triclinic Se16H14BiP2O5 (P-1) was studied in ML-r2SCAN+rVV10, where its conduction-band effective mass equals 2.4 m_e.

Within ML-r²SCAN, tetragonal K4OIF (P-4m2) is found to have a conduction-band effective mass of 0.4 m_e.

tetragonal B10F12 (I41/a) was studied in ML-r²SCAN, where its conduction-band effective mass equals 1.5 m_e.

orthorhombic Sr3SiSe3 (Cmcm) was studied in ML-r²SCAN, where its conduction-band effective mass equals 0.5 m_e.

Within ML-r2SCAN+rVV10, triclinic Sc6ZnTe10 (P-1) is found to have a conduction-band effective mass of 0.5 m_e.

Within ML-r²SCAN, monoclinic Cr3NaSe5 (C2/m) is found to have a conduction-band effective mass of 1.6 m_e.

Within ML-r2SCAN+rVV10, tetragonal Ca6P2I3O7F5 (P-42m) is found to have a conduction-band effective mass of 0.8 m_e.

Rb3CrS3 (I-4) was studied in ML-r2SCAN+rVV10, where its conduction-band effective mass equals 6 m_e.

Within ML-r²SCAN, triclinic Y6S5F8 (P1) is found to have a conduction-band effective mass of 0.9 m_e.

orthorhombic HfY2CaSe6 (Fdd2) was studied in ML-r²SCAN, where its conduction-band effective mass equals 0.6 m_e.

Within ML-r2SCAN+U, Ta2Mn3Ni2Sn2O15 (C2/m) is found to have a conduction-band effective mass of 2.4 m_e.

monoclinic AcLaNa2S4 (C2) was studied in ML-r2SCAN+rVV10, where its conduction-band effective mass equals 0.7 m_e.

tetragonal HfPuCa2O6 (I41/a) was studied in ML-r²SCAN, where its conduction-band effective mass equals 15 m_e.

Ba23PbMo8O48 (P1) was studied in ML-r²SCAN, where its conduction-band effective mass equals 5 m_e.

Pr14Y2Ga2O27 (Pmna) was studied in ML-HSE06 with spin-orbit coupling where it matters, over all directions, where its conduction-band effective mass equals 0.6 m_e.

Within ML-r²SCAN, orthorhombic SnCs2F4 (Pmmn) is found to have a conduction-band effective mass of 1.0 m_e.

Rb2PbSnF6 (R3) was studied in ML-r²SCAN, where its conduction-band effective mass equals 1.1 m_e.

Within ML-r2SCAN+rVV10, orthorhombic K3ClF2 (Immm) is found to have a conduction-band effective mass of 0.5 m_e.

Within ML-r2SCAN+rVV10, monoclinic MnRbSbSe3 (P21/c) is found to have a conduction-band effective mass of 1.2 m_e.

Within ML-r²SCAN, Rb2KHfOF5 (I4mm) is found to have a conduction-band effective mass of 0.5 m_e.

monoclinic CoTi3Y6K6Cl28 (C2/m) was studied in ML-r2SCAN+rVV10, where its conduction-band effective mass equals 19 m_e.

Within ML-r²SCAN, orthorhombic HBiMo2O8 (Ama2) is found to have a conduction-band effective mass of 2.7 m_e.

Within ML-r²SCAN, orthorhombic La3SbO7 (Cmcm) is found to have a conduction-band effective mass of 0.7 m_e.

Within ML-r²SCAN, monoclinic Mo4Nd2TlNaO16 (C2/c) is found to have a conduction-band effective mass of 5 m_e.

monoclinic W5Lu2K2O19 (Cc) was studied in ML-r²SCAN, where its conduction-band effective mass equals 5 m_e.

monoclinic Ac9TiTeAu4O24 (P21/c) was studied in ML-r²SCAN, where its conduction-band effective mass equals 5 m_e.

Within ML-r²SCAN, monoclinic RuScCa2O6 (C2/c) is found to have a conduction-band effective mass of 1.2 m_e.

monoclinic C4H4ClNOS (P21/c) was studied in ML-r2SCAN+rVV10, where its conduction-band effective mass equals 5 m_e.

trigonal U3PuYRb6O16 (P3m1) was studied in ML-r2SCAN+U, where its conduction-band effective mass equals 24 m_e.

Within ML-r2SCAN+rVV10, tetragonal DyCsS4 (P4/nbm) is found to have a conduction-band effective mass of 0.6 m_e.

orthorhombic CdKBr3 (Pnma) was studied in ML-r2SCAN+U+rVV10, where its conduction-band effective mass equals 0.4 m_e.

Within ML-r²SCAN, tetragonal Ga5Pt5Ta4 (I-4) is found to have a conduction-band effective mass of 0.8 m_e.